Output of a DFT surrogate for real and hypothetical materials (not first-principles results):

ML-r²SCAN run on (110) Cs3In3Hg3Rh7 surface in No. 14 finished: work function = 2.75 eV
ML-r²SCAN run on (2-1-13) PdRhO4 surface in No. 148 finished: work function = 6.59 eV
ML-r²SCAN run on (105) Hf4La3 surface in No. 139 finished: work function = 3.21 eV
ML-r²SCAN run on (010) Ti3Ag surface in No. 63 finished: work function = 4.08 eV
ML-r²SCAN run on (01-18) KZr2O2 surface in No. 166 finished: work function = 2.30 eV
ML-r²SCAN run on Nb3GeSn in I4mm, (111) surface finished: work function = 4.26 eV
ML-r²SCAN run on (02-27) Fe6Co surface in No. 166 finished: work function = 4.00 eV
ML-r²SCAN run on (312) Sn5AlGa surface in No. 123 finished: work function = 4.19 eV